Surrogate-model predictions

[estimated r²SCAN+rVV10] cubic ScSe (100) on top of scheelite CaWO₄ (001) (remark: this method failed a lab check: work of separation): ideal work of separation (W_sep) = 1.01 J/m^2
[estimated r²SCAN+rVV10] C15 YPt₂ (111) on top of cubic K₂Se (111) (remark: this method failed a lab check: work of separation): ideal work of separation (W_sep) = 1.11 J/m^2
[estimated r²SCAN+rVV10] tetragonal ZrO₂ (001) on top of tetragonal PrSF (001): ideal work of separation (W_sep) = 0.82 J/m^2
[estimated r²SCAN+rVV10] rock-salt HgPo (100) on top of hexagonal BeO (101̄0) (remark: this method failed a lab check: work of separation): ideal work of separation (W_sep) = 0.37 J/m^2
[estimated r²SCAN+rVV10] hexagonal NdGa₂ (101̄1) on top of PuBr3-type DyCl₃ (010) (remark: this method failed a lab check: work of separation): ideal work of separation (W_sep) = 0.69 J/m^2
[estimated r²SCAN+rVV10] Hf (0001)/YTaO₄ (1̄11) (remark: this method failed a lab check: a work of adhesion's change between two substrates): separation work = 2.07 J/m^2
[estimated r²SCAN+rVV10] Fm-3m Au(100) on Fm-3m Rh(100): ideal work of separation (W_sep) = 3.53 J/m^2
[estimated r²SCAN+rVV10] cubic Ag₂O (100) on top of trigonal ThCu₂P₂ (0001): ideal work of separation (W_sep) = 1.45 J/m^2
[estimated r²SCAN+rVV10] cubic TmAu (100) on top of C15 YRh₂ (110): ideal work of separation (W_sep) = 3.61 J/m^2
[estimated r²SCAN+rVV10] rhombohedral Al₆Ge₅ (101̄1) on top of trigonal AlPO₄ (101̄0): ideal work of separation (W_sep) = 1.09 J/m^2
[estimated r²SCAN+rVV10] hexagonal ZrB₂ (112̄0) on top of monoclinic TaS₃ (101̄): ideal work of separation (W_sep) = 1.27 J/m^2
[estimated r²SCAN+rVV10] rhombohedral PdCoO₂ (011̄2) on top of rock-salt NiO (100) (remark: this method failed a lab check: work of separation): ideal work of separation (W_sep) = 1.95 J/m^2